Calculated results with some random noise added

With approximate DFT-HSE06, we obtain for a pair made of a nitrogen substitutional on oxygen and a germanium substitutional on zirconium (N_{O}–Ge_{Zr}) in monoclinic ZrO2 in No. 14 (remark: the host may rearrange around Ge_Zr–N_O(+7); Ge_Zr–N_O(+7) may not be converged) a binding energy (positive if they attract) (Ge_Zr(+1) + N_O(+5) + h⁺ → Ge_Zr–N_O(+7)) of 1.48 eV. With approximate DFT-HSE06, we obtain for B on Si's site next to Sc on Si's site in 4H-SiC in P63mc a binding energy (positive if they attract) (B_Si(0) + Sc_Si(0) → B_Si–Sc_Si(0)) of 1.32 eV.